Surrogate-model predictions

monoclinic HfO2, Be on Hf's site next to N on O's site / ML-predicted HSE06 / binding energy for Be_Hf(0) + N_O(+3) → Be_Hf–N_O(+3): 4.65 eV
3C-SiC (F-43m), B on Si's site next to interstitial vanadium (V, which isn't a vacancy) / ML-predicted hybrid DFT (HSE06) (remark: shallow levels aren't counted) / transition level above valence band (+2/+1): 1.27 eV
α-quartz SiO2, Li on Si's site next to Zr on Si's site / ML-predicted HSE06 (remark: shallow levels aren't counted) / energy of the +1/0 transition above the valence band top: 1.57 eV
silicon, complex of substitutional Zn on the Si site and substitutional Al on the Si site at nearest-neighbour separation / estimated HSE06 / binding energy (positive if they attract) (Al_Si(-1) + Zn_Si(0) → Al_Si–Zn_Si(-1)): 0.89 eV
θ-Al2O3 (C2/m), Nb-on-Al substitution adjacent to the Mn interstitial / ML-predicted HSE06 / complex binding energy with E_F at mid-gap: -0.03 eV
monoclinic ZrO2, substitutional Ca on the Zr site and an interstitial O atom on neighbouring sites / ML-predicted HSE06 (remark: shallow levels aren't counted) / (+1/0) level measured from the valence band maximum: 0.84 eV
Hf0.5Zr0.5O2 in hafnia's polar orthorhombic form, with Hf and Zr in alternate (001) planes, Re atom at an interstitial site carrying total charge +2 / surrogate r2SCAN / diffusion barrier: 2.56 eV
InGaZnO4 (P2/m), La_Zn-Zr_Ga pair, an ordered alloy / ML-estimated HSE06 / complex binding energy, La_Zn(+1) + Zr_Ga(+1) → La_Zn–Zr_Ga(+2): -0.12 eV
wurtzite AlN, I_N-C_i complex / estimated HSE06 (remark: shallow levels aren't counted) / transition level above valence band (0/-2): 5.36 eV
wurtzite BeO, nearest-neighbour configuration of a vacancy on the O sublattice and one Na atom in an interstitial position / estimated HSE06 / binding energy (Fermi level at the valence band's top): -1.29 eV
zinc-blende GaAs (F-43m), complex of Li substituting for Ga and Se substituting for As / ML-predicted HSE06 / binding energy (positive if they attract) (Li_Ga(-2) + Se_As(+1) → Li_Ga–Se_As(-1)): 1.08 eV